Machine-learning estimates for possibly hypothetical materials (not first-principles results):

According to ML-r²SCAN+U shifted to the HSE06 gap, triclinic CuAlO₂(O₂) (space group P1̄) has a birefringence at long wavelengths of 0.69.
At the ML-r²SCAN shifted to the HSE06 gap level, rhombohedral ScTa₆Cl₁₈ (space group R3̄) shows a birefringence at long wavelengths of 0.058.